Approximate values from a learned model for real and hypothetical materials (not calculations)

Crystal; Space group; Case; Functional; Remark; Result
Ba₂MnF₈; C2/m; -; ML-DFT-HSE06; -; ε∞ 2.38
CsCl₃; Pnma; -; ML-r2SCAN+rVV10; -; modulus of elasticity in shear 5.6 GPa
InAsSe3; R-3; -; ML-r2SCAN+rVV10; without LO-TO splitting; highest phonon wavenumber at q = 0 (without LO–TO splitting) 263 1/cm
Ba₃Ca₃Mo₂N₈; P2₁2₁2₁; -; ML-DFT-r2SCAN; -; effective mass (holes) 9.2 mₑ
InGaAs (75% In)/InAsP (81.25% P) interface (substrate: GaAs(001)); -; -; ML-HSE06 + spin-orbit coupling; this method failed a lab check; CBM of InAs₀.₁₈₇₅P₀.₈₁₂₅ relative to In₀.₇₅Ga₀.₂₅As 0.31 eV
thortveitite-type In₂Si₂O₇; -; (010) surface plane, from the bulk band edges; ML-DFT-HSE06; -; valence band maximum below the vacuum level 8.01 eV
Ca₂Sc₂Ge₂O; I4/mmm; -; ML-DFT-HSE06; -; predicted Eg 0.00 eV
Ga₂Si₁₀Ni₃SnO₂₀; Fdd2; -; ML-r2SCAN+U; -; incompressibility 43.9 GPa